Machine-learning estimates for real and hypothetical materials.

Formula; Space group; Method; Effective hole mass [m_0]
KCaTaS4; P2_1/m; ML-r2SCAN+rVV10; 1.35
Na2GeZrTe4; P2/m; ML-r2SCAN+rVV10; 0.36
Tl2CuPdCl6; I4/m; ML-r2SCAN+rVV10; 0.77
cadmium metavanadate (CdV2O6); P-31m; ML-r²SCAN; 1.49